Machine-learning estimates, not calculations

{"compound": "θ-Al2O3", "system": "Te_O-V_O pair carrying total charge 0", "method": "ML-r2SCAN", "migration energy [eV]": 4.35}
{"compound": "diamond cubic Si", "space_group": "Fd-3m", "system": "complex of Ni at a site normally held by Si and an interstitial K atom at nearest-neighbour separation", "method": "estimated HSE06", "binding energy (positive if they attract) (Ni_Si(0) + K_i(+1) → Ni_Si–K_i(+1)) [eV]": 0.32}
{"compound": "YF3", "system": "O_F-V_F pair [-2], orthorhombic", "method": "surrogate r2SCAN", "long-range migration barrier [eV]": 1.54}
{"compound": "monoclinic HfO2", "space_group": "P21/c", "system": "one Zr atom in place of a host Hf atom directly beside Li occupying one Hf site", "method": "estimated HSE06", "remark": "shallow levels aren't counted", "ε(+1/0) referenced to the valence band edge [eV]": 0.67}
{"compound": "baddeleyite (ZrO2)", "system": "interstitial Cu next to interstitial H", "method": "estimated HSE06", "binding energy (positive if they attract) (Cu_i(-1) + H_i(-1) → Cu_i–H_i(-2)) [eV]": 0.16}
{"compound": "quartz (SiO2)", "space_group": "P3221", "system": "Nb occupying one Si site and C at a site normally held by O side by side", "method": "ML-predicted HSE06", "remark": "shallow levels aren't counted", "transition level above valence band (0/-1) [eV]": 4.54}
{"compound": "rhombohedral YOF", "system": "Pd_int in charge state 0", "method": "ML-estimated r2SCAN", "rate-limiting migration barrier [eV]": 1.29}
{"compound": "4H-SiC", "system": "single Co interstitial as a nearest neighbour of substitutional O on the C site", "method": "surrogate HSE06", "remark": "shallow levels aren't counted", "ε(+2/+1) referenced to the valence band edge [eV]": 1.04}
{"compound": "rock-salt MgO", "system": "Hf_Mg substitutional defect and a single Te atom replacing O side by side", "method": "surrogate HSE06", "remark": "shallow levels aren't counted", "location of ε(+2/+1) above the valence band edge [eV]": 5.17}
{"compound": "diamond", "system": "nearest-neighbor pair of a Fe_i interstitial and a Be atom occupying a C site", "method": "ML-HSE06", "binding energy for Be_C(0) + Fe_i(+2) → Be_C–Fe_i(+2) [eV]": 4.27}
{"compound": "hexagonal La2O3", "system": "one Mn atom in an interstitial position adjacent to a single O interstitial", "method": "surrogate HSE06", "remark": "shallow levels aren't counted", "location of ε(+5/+4) above the valence band edge [eV]": 0.82}
{"compound": "c-BAs", "system": "Ge_B-N_As complex", "method": "estimated HSE06", "charge-neutral pair binding energy [eV]": 1.4}
{"compound": "zinc-blende ZnTe", "system": "Al on Zn's site next to a vacancy of Zn", "method": "ML-predicted HSE06", "binding energy (positive if they attract) (Al_Zn(+1) + v_Zn(-2) → Al_Zn–v_Zn(-1)) [eV]": 0.72}
{"compound": "wurtzite GaN", "system": "complex of interstitial Co and Mn at a site normally held by Ga at nearest-neighbour separation", "method": "estimated HSE06", "remark": "shallow levels aren't counted", "ε(+3/+2) − E_V [eV]": 0.04}
{"compound": "rutile GeO2", "system": "F_O-Fe_Ge complex", "method": "surrogate HSE06", "fixed-charge binding energy for F_O(+1) + Fe_Ge(-1) → F_O–Fe_Ge(0) [eV]": 0.69}
{"compound": "α-SnO", "space_group": "P4/nmm", "system": "complex of As substituting for Sn and a Sb_Sn substitution", "method": "ML-estimated HSE06", "binding energy (positive if they attract) (As_Sn(-1) + Sb_Sn(+1) → As_Sn–Sb_Sn(0)) [eV]": 0.38}
{"compound": "beta-silicon nitride", "system": "complex of vanadium at an interstitial site and phosphorus on the silicon site", "method": "estimated HSE06", "remark": "shallow levels aren't counted", "transition level above valence band (-2/-3) [eV]": 5.36}
{"compound": "wurtzite AlN", "space_group": "P63mc", "system": "W_Al-Cl_i complex", "method": "surrogate HSE06", "remark": "shallow levels aren't counted", "position of the 0/-1 level above the VBM [eV]": 4.41}
{"compound": "cubic BN", "system": "substitutional O on the N site with the Ni_i defect as its nearest neighbour", "method": "surrogate HSE06", "remark": "shallow levels aren't counted", "0/-1 charge-state transition energy above the VBM [eV]": 4.43}
{"compound": "zinc-blende SiGe", "space_group": "F-43m", "system": "C on Si's site next to interstitial N, an ordered alloy", "method": "ML-estimated HSE06", "binding energy of the neutral pair [eV]": 0.83}
{"compound": "anatase TiO2", "system": "complex of In occupying one Ti site and the Cu interstitial at nearest-neighbour separation", "method": "surrogate HSE06", "remark": "shallow levels aren't counted", "transition level below conduction band (+1/0) [eV]": 1.45}
{"compound": "bulk 2H-WSe2", "system": "S on interstitial sites in charge state +2", "method": "surrogate HSE06", "long-range migration barrier [eV]": 1.27}
{"compound": "zinc-blende GaAs", "space_group": "F-43m", "system": "nearest-neighbor pair of interstitial Fe and a F_As substitution", "method": "surrogate HSE06", "reaction energy gain for F_As(0) + Fe_i(0) + e⁻ → F_As–Fe_i(-1) [eV]": 1.05}
{"compound": "HfZrO4", "space_group": "Pc", "system": "one In atom in place of a host Hf atom with the Be-on-Zr substitution as its nearest neighbour, an ordered alloy", "method": "ML-HSE06", "remark": "shallow levels aren't counted", "-1/-3 ionization level above the VBM [eV]": 1.72}
{"compound": "cubic Sc2O3", "space_group": "Ia-3", "system": "Sn_Sc-Y_Sc complex", "method": "surrogate HSE06", "remark": "shallow levels aren't counted", "ε(+1/-1) above the valence band maximum [eV]": 4.33}
{"compound": "diamond-cubic Ge", "space_group": "Fd-3m", "system": "Sn occupying one Ge site with one Ti atom in place of a host Ge atom as its nearest neighbour", "method": "ML-HSE06", "binding energy (positive if they attract) (between neutral defects) [eV]": 0.03}
{"compound": "fluorite CaF2", "system": "O occupying one F site and Te substituting for F on neighbouring sites", "method": "ML-HSE06", "binding energy (positive if they attract) (between neutral defects) [eV]": 1.96}
{"compound": "rhombohedral LaAlO3", "system": "Si substituting for La and Be substituting for La on neighbouring sites", "method": "surrogate HSE06", "remark": "shallow levels aren't counted", "position of the +3/+2 level above the VBM [eV]": 0.17}
{"compound": "bixbyite In2O3", "system": "Nb_In-N_i complex", "method": "ML-predicted HSE06", "complex binding energy, Nb_In(+2) + N_i(-1) → Nb_In–N_i(+1) [eV]": 1.74}
{"compound": "ZrSiO4", "system": "vacancy-assisted Te on O sites (with V_O) carrying total charge 0, zircon-type", "method": "ML-predicted r2SCAN", "migration barrier [eV]": 4.36}
{"compound": "zinc-blende ZnS", "system": "substitutional Br on the S site and Ag at a site normally held by Zn on neighbouring sites", "method": "ML-predicted HSE06", "remark": "shallow levels aren't counted", "transition level above valence band (+1/0) [eV]": 0.18}
{"compound": "Cu2O", "space_group": "Pn-3m", "system": "Al_Cu-Re_Cu complex", "method": "estimated HSE06", "remark": "shallow levels aren't counted", "ε(+2/+1) referenced to the valence band edge [eV]": 0.99}